Properties predicted by machine learning for real and hypothetical materials:

Calculations on the trigonal Tm2O3 (10-11) surface (space group P-3m1) with ML-r²SCAN (remark: 4f levels left out) yield an ionization potential of 6.17 eV. Calculations on Fm-3m SrF2(111) on Immm LiC(101), fit 3 with ML-r2SCAN+rVV10 with HSE06 band edges yield a valence offset (film less substrate) of -3.11 eV. With ML-r2SCAN with HSE06's shift, we obtain for amorphous zirconium magnesium oxynitride (Zr0.83Mg0.17O0.953N0.584) (remark: a learned potential made the glass; this method failed a lab check) an estimated Tauc gap of 3.25 eV. With ML-r²SCAN, we obtain for Ir and Pt on each other's sites in Ho3Pt2Ir9 (space group Immm) (charge: 0) an energy to exchange two nearby atoms of -0.15 eV. Calculations on the rhombohedral Zn4Se3O (11-20) surface (space group R3m) with ML-r²SCAN yield a surface energy of 0.34 J/m². Calculations on monoclinic Mg3Sc2Ga8Te8S10 (space group P2/m) with ML-HSE06+D3 yield a formation energy of -0.96 eV per atom. With ML-r2SCAN+rVV10, we obtain for Al(001) on a NiGe(210) (MnP structure) substrate (remark: this method failed a lab check) a work of separation of 2.23 J/m². Calculations on a neutral lanthanum-site vacancy in tetragonal SrLaYMgIr (space group P4/nbm) (under lanthanum-rich conditions) with ML-r²SCAN yield a formation energy of 2.28 eV. Calculations on the Nb_Ti + Ti_Nb antisite pair in tetragonal Hf2Ti20Nb3N20 (space group I4/m) (charge: 0) with ML-r²SCAN yield an energy to exchange two nearby atoms of -0.15 eV. With ML-r²SCAN, we obtain for monoclinic CaNiCo2O6 (space group Cm) a hole mass of 4.4 m_e. Calculations on monoclinic Mg3Cr3In5Cu4S17 (space group P2_1/m) with ML-r²SCAN yield a mean electron effective mass of 2.28 electron masses. With ML-r²SCAN, we obtain for Ag13Te3Se4 (space group Cm) a bulk modulus of 41.3 GPa.